Learned estimates of DFT results for known or invented materials (not simulated directly)

C14H14N2F6Sn (C2/c) was studied in ML-r2SCAN with spin–orbit coupling, where its α (VB spin splitting) equals 0.0000 eV Å.
LiCaO2 (P63/mmc) was studied in ML-DFT (r2SCAN), where its Debye temperature equals 603 K.
Pr3Cs2Sb (C2/c) was studied in ML-DFT (r2SCAN), where its cohesive energy Ec equals 3.01 eV atom⁻¹.
Nb3Ga3F20 (P1) was studied in ML-DFT (r2SCAN), where its cohesive energy Ec equals 4.81 eV atom⁻¹.
Ti3MnBaO9 (P-6c2) was studied in ML-r2SCAN+U, where its energy offset of the next same-spin conduction band equals 0.00 eV.
the Rh(111)/Li3PO4(110) interface was studied in ML-r2SCAN+rVV10, where its interfacial distance equals 2.29 angstrom.
Y5Sc2GeB6Au2 (R-3m) was studied in ML-DFT (r2SCAN), where its imaginary part of the dielectric constant due to interband transitions at 3 eV equals 10.6.
GaFe3Zr3As4 (Pm) was studied in ML-DFT (r2SCAN), where its bulk resistivity × electron mean free path equals 50.7 ×10⁻¹⁶ Ω m².
Within ML-DFT (r2SCAN), Mn16NaO32 (Pm) (calculated at 300 K) is found to have an ω at 50% κph accumulation of 85.9 cm^-1.
MgLa6Si2 (Immm) was studied in ML-DFT (r2SCAN), where its mean atomic volume equals 32.2 Å³/atom.
AlZn5Pd4 (C2/m) was studied in ML-DFT (r2SCAN), where its Fermi-surface rms average of vF equals 9.0 ×10⁵ m/s.
Within ML-r2SCAN+rVV10, CaIF (P4/nmm) is found to have a DOS effective mass md* of the conduction band of 1.48 mₑ.
A Si vacancy (V(Si)) in strontium metasilicate (SrSiO3) (P1) (in the growth regime where the defect forms most readily) was studied in ML-r2SCAN with HSE06 band edges (remark: further charges may be stable), where its energy of formation for net charge -1 with the electron chemical potential at the VBM equals 7.17 eV.
amorphous Mg43In29Zn22Ga6 oxide was studied in ML-r2SCAN+rVV10 (remark: a learned potential made the glass), where its average bond distance equals 2.051 angstrom.
Hf2V2Al (P4/mbm) was studied in ML-DFT (r2SCAN), where its transport spin polarization equals -5 %.
Within ML-hybrid DFT (HSE06), Mo2NaYO8 (P63/mcm) is found to have an estimated Eg (direct) of 5.10 eV.
CuY3GeSe7 (P63) (calculated at 300 K) was studied in ML-r2SCAN+rVV10, where its κ_lat equals 1.23 W m⁻¹ K⁻¹.
Within ML-DFT (r2SCAN), Zn8Ag4La (I4/mmm) is found to have a R_min at the reflectivity dip of 59.7 %.
Ir6RhNb (P4/mmm) was studied in ML-DFT (r2SCAN), where its (ρλ)_max (worst transport axis) equals 8.7 ×10⁻¹⁶ Ω m².
Pt5Pd2Sc (I4/mmm) was studied in ML-DFT (r2SCAN), where its Young's modulus equals 203 GPa.
Within ML-r2SCAN shifted to the HSE06 gap, Cs4CI3 (R-3m) is found to have an ordinary index no at 589 nm (E ⊥ c) of 1.77.
Within ML-DFT (r2SCAN), Rh9Ag2Al2La2Ca3 (P21/m) is found to have an elastic tensor component C33 of 171 GPa.
RbCs2Br3 (C2/m) was studied in ML-r2SCAN+rVV10, where its estimated Eg^dir (with SOC) equals 4.77 eV.
Pd6Ir9Cu6Yb2Sr3 (Imm2) was studied in ML-DFT (r2SCAN), where its imaginary part of the dielectric constant due to interband transitions at 1.25 eV equals 36.7.